Crystal	Space group	System	Method	Remark	Result
a-Fe-B-Y (21 at.% B and 8 at.% Y, balance Fe)	-	-	ML-r²SCAN	a learned potential made the glass; the modulus is about 15% above a fully relaxed glass's	elastic modulus 142 GPa
K6CoSe4	P63mc	(10-10) surface, from the bulk band edges	ML-HSE	-	ionisation energy 3.1 eV